Learned estimates of DFT results for possibly hypothetical materials.

| crystal | space group | functional | result |
|---|---|---|---|
| CsPrGeS4 | P21 | ML-r²SCAN and r²SCAN+rVV10 | static k value 9.2 |
| As3 C1 Sc8 Se4 | R-3m | ML-r²SCAN | predicted band gap 0.00 eV |